These calculated values have been blurred a little, so none is exact

We ran approximate r2SCAN on Ge migration by the vacancy mechanism in Ir (Fm-3m) (fcc, on Ir's site, paired with a vacancy of Ir) and found that its energy barrier for diffusion (excluding formation) (in all three dimensions) is 1.98 eV.
We ran approximate r2SCAN on F on interstitial sites [-1] in HfZrO4 (Pc) (ordered ferroelectric) and found that its diffusion barrier (along [0 0 1]) is 0.93 eV.